What's the ML-estimated resistivity of W$_3$N$_2$? It's 25 μΩ cm. What's the ML-estimated melting point of tetragonal LiCSO (I4/mcm, #140)? It's 490 K. What's the ML-estimated elastic modulus E of Ge$_{1.99}$Ti$_{0.01}$N$_2$O? It's 152 GPa. What's the ML-estimated second-order elastic constant C11 of ordered Sn$_{0.5}$Ge$_{0.5}$O$_2$? It's 400 GPa. What's the ML-estimated band gap of VAgI$_{1.96}$Br$_{0.04}$O$_8$? It's 2.11 eV. What's the ML-estimated shear modulus of hexagonal Ti$_3$Si$_{0.45}$Ge$_{0.55}$C$_2$ (P6$_3$/mmc, #194)? It's 129 GPa. What's the ML-estimated elastic constant C13 of Ba$_2$Zr$_6$Ni$_2$N$_5$? It's 95 gigapascals. What's the ML-estimated electron effective mass of In$_{0.84}$Sb$_{1.16}$Se$_{0.3}$? It's 0.149 m₀. What's the ML-estimated thermal conductivity κ of tetragonal SbNi$_9$Si$_4$ [I4/mcm, #140]? It's 11 W/(m K). What's the ML-estimated maximum zone-centre phonon frequency of CuAg(SeO$_4$)$_2$? It's 885 cm-1. What's the ML-estimated band gap of SrMg0.8Cu0.2SeF? It's 2.66 eV. What's the ML-estimated second-order elastic constant C11 of Sm$_2$Ba$_2$CuAs$_2$O$_{11}$? It's 130 GPa. What's the ML-estimated refractive index of Sr3Fe4Cu6O15? It's 2.09. What's the ML-estimated band gap of Mn0.15TeSi0.85? It's 0.90 eV. What's the ML-estimated incompressibility of C$_2$K$_{1.13}$MgNa$_{0.87}$O$_6$? It's 60 GPa. What's the ML-estimated lattice thermal conductivity of CuIn$_{0.2}$Al$_{0.8}$Te$_2$? It's 2.7 W/(m K).